{"formula": "glassy Si29.1Al5.6B5.2O31.9N28.3", "xc": "ML-r²SCAN+rVV10", "remark": "a learned potential made the glass", "elastic modulus (E) [GPa]": 147}
{"formula": "glassy SiB2.9N1.1 (ρ = 1.791 g/cm³)", "xc": "ML-r²SCAN+rVV10", "remark": "a learned potential made the glass", "elastic modulus (E) [GPa]": 113}
{"formula": "amorphous Sb38S46Te16", "xc": "ML-r²SCAN+rVV10", "remark": "a learned potential made the glass", "elastic modulus (E) [GPa]": 20.3}
{"formula": "amorphous Co51Fe25P24", "xc": "ML-r²SCAN", "remark": "a learned potential made the glass; the modulus is about 15% above a fully relaxed glass's", "elastic modulus (E) [GPa]": 165}